A fitted model's guesses for materials that may not exist

When SrPtNaSb₂ in P4̄m2 is calculated with ML-DFT-r2SCAN, the predicted E_gap is 0.00 eV.

When the interface of Cd₀.₄₃₇₅Zn₀.₅₆₂₅Se with germanium, (110) orientation, at the in-plane lattice constant of Ge is calculated with ML-HSE06 + SOC (remark: this method failed a lab check), the valence band offset ΔEv (positive if lower in Ge) is -1.33 eV.

We ran ML-r2SCAN+rVV10 on amorphous Al51Nb21Si15Mg13 oxynitride with 50% N (remark: a learned potential made the glass) and found that its E_form is -2.12 eV per atom.

When the beryllium oxide (112̄0)/Si₃Ge(210) [diamond structure (310)] interface is calculated with ML-r2SCAN+rVV10 with HSE06 band edges, the valence band offset ΔEv (positive if lower in Si₃Ge) is -4.76 eV.

We ran ML-DFT-r2SCAN on Al₄Co₉Si₂P₄ in R3m and found that its enthalpy of formation is -0.48 eV per atom.

We ran ML-r2SCAN+rVV10 with HSE06 band edges on monolayer HfSe2 on Cu(100) (remark: this method failed a lab check) and found that its n-type Schottky barrier height is 0.20 eV.

We ran ML-HSE06 + SOC on the interface of Al₀.₆₂₅In₀.₃₇₅N with Ga₀.₇₅Al₀.₂₅N, (0001) orientation, at the in-plane lattice constant of GaN (remark: this method failed a lab check) and found that its valence band offset ΔEv (positive if lower in Al₀.₂₅Ga₀.₇₅N) is 0.25 eV.

We ran ML-DFT-r2SCAN on Lu₂MgO₄ in Cmcm and found that its predicted E_gap is 3.75 eV.

We ran ML-DFT-HSE06 on LiCrTe₂ in P3̄m1 and found that its predicted E_gap is 0.68 eV.

When Zr3Ba on amorphous ZrO2 is calculated with ML-DFT-r2SCAN (remark: a learned potential made the glass; this method failed a lab check), the gate electrode EWF is 3.55 eV.

We ran ML-r2SCAN+rVV10 on bilayer TaNiTe3 (remark: this method failed a lab check) and found that its separation energy per unit area is 0.351 J/m².

We ran ML-DFT-r2SCAN on the (151) Ni₅Au surface in Cmmm and found that its workfunction is 4.66 eV.

When the interface of Pb₀.₅Ca₀.₅GeO₃ with calcium stannate, (001) orientation, at the in-plane lattice constant of KNbO₃ is calculated with an ML model of a dielectric-dependent hybrid + SOC (remark: this method failed a lab check), the valence band offset ΔEv (positive if lower in CaSnO₃) is 1.65 eV.

We ran ML-DFT-r2SCAN on a neutral vacancy on the Ca sublattice (V_Ca) in CaGa₂ in P6₃/mmc (Ca-rich limit) and found that its formation energy E_f is 1.92 eV.

When CrP₄O₁₂ in P1̄ is calculated with ML-r2SCAN+U, the shear modulus is 28.9 GPa.

When Y₂Cu₂Al₁₅ in R3̄m is calculated with ML-DFT-r2SCAN, the enthalpy of formation is -0.20 eV per atom.